crystal; symmetry; method; result
ordered In0.875Ga0.125P; #216; ML-r2SCAN + spin-orbit coupling; spin splitting of the conduction band 0.0 meV
NiPdSb; P4/nmm; ML-DFT-r2SCAN; interband part of Im ε(ω) at a photon energy of 1.5 eV 14.6